Values estimated by a neural network for possibly hypothetical materials (not first-principles results).

AgNbO3–LaAlxSc1−xO3 (x = 0.5) heterointerface, (001) orientation, at the in-plane lattice constant of Ba0.5Pb0.5TiO3 by an ML model of a dielectric-dependent hybrid with spin–orbit coupling (remark: this method failed a lab check) → valence-band edge of AgNbO3 above that of LaAl0.5Sc0.5O3 0.85 eV
BiAlxSc1−xO3 (x = 0.25)–CaxPb1−xSnO3 (x = 0.5) heterointerface, (001) orientation, at the in-plane lattice constant of Ba0.5Ca0.5SnO3 by an ML model of a dielectric-dependent hybrid with spin–orbit coupling (remark: this method failed a lab check) → valence-band edge of BiAl0.25Sc0.75O3 above that of Ca0.5Pb0.5SnO3 0.09 eV
β-(AlxGa1−x)2O3 (x = 0.625)–β-Ga2O3 heterointerface, (001) orientation, at the in-plane lattice constant of β-Al0.25In0.25Ga1.5O3 by an ML model of a dielectric-dependent hybrid with spin–orbit coupling (remark: this method failed a lab check) → valence-band edge of β-Al1.25Ga0.75O3 above that of β-Ga2O3 -0.18 eV
BaZrxTi1−xO3 (x = 0.5)–BaxSr1−xHfO3 (x = 0.5) heterointerface, (001) orientation, at the in-plane lattice constant of LaInO3 by an ML model of a dielectric-dependent hybrid with spin–orbit coupling (remark: this method failed a lab check) → valence-band edge of BaZr0.5Ti0.5O3 above that of Ba0.5Sr0.5HfO3 0.42 eV
β-Al1.25In0.25Ga0.5O3/β-Al1.25Ga0.75O3 on β-Ga2O3(001) by an ML model of a dielectric-dependent hybrid with spin–orbit coupling (remark: this method failed a lab check) → valence-band edge of β-Al1.25In0.25Ga0.5O3 above that of β-Al1.25Ga0.75O3 -0.01 eV
NaxAg1−xNbO3 (x = 0.5)–LaxBi1−xScO3 (x = 0.5) heterointerface, (001) orientation, at the in-plane lattice constant of KTaO3 by an ML model of a dielectric-dependent hybrid with spin–orbit coupling (remark: this method failed a lab check) → valence-band edge of Na0.5Ag0.5NbO3 above that of La0.5Bi0.5ScO3 -0.24 eV
BiGaO3/BiScO3 on Sr0.5Pb0.5TiO3(001) by an ML model of a dielectric-dependent hybrid with spin–orbit coupling (remark: this method failed a lab check) → valence-band edge of BiGaO3 above that of BiScO3 0.00 eV
PbZrxTi1−xO3 (x = 0.75)–BaxSr1−xTiO3 (x = 0.5) heterointerface, (001) orientation, at the in-plane lattice constant of KNbO3 by an ML model of a dielectric-dependent hybrid with spin–orbit coupling (remark: this method failed a lab check) → valence-band edge of PbZr0.75Ti0.25O3 above that of Ba0.5Sr0.5TiO3 0.67 eV
BaTi0.75Ge0.25O3/YLuO3 on LSAT(001) by an ML model of a dielectric-dependent hybrid with spin–orbit coupling (remark: this method failed a lab check) → valence-band edge of BaTi0.75Ge0.25O3 above that of YLuO3 -0.37 eV
β-Al2O3–β-(AlxGa1−x)2O3 (x = 0.375) heterointerface, (−201) orientation, at the in-plane lattice constant of β-AlGaO3 by an ML model of a dielectric-dependent hybrid with spin–orbit coupling (remark: this method failed a lab check) → valence-band edge of β-Al2O3 above that of β-Al0.75Ga1.25O3 -0.34 eV
LaAl0.75In0.25O3/KNbO3 on SrTiO3(001) by an ML model of a dielectric-dependent hybrid with spin–orbit coupling (remark: this method failed a lab check) → valence-band edge of LaAl0.75In0.25O3 above that of KNbO3 -0.04 eV
β-AlGaO3–β-(InxGa1−x)2O3 (x = 0.125) heterointerface, (−201) orientation, at the in-plane lattice constant of β-AlIn0.25Ga0.75O3 by an ML model of a dielectric-dependent hybrid with spin–orbit coupling (remark: this method failed a lab check) → valence-band edge of β-AlGaO3 above that of β-In0.25Ga1.75O3 -0.35 eV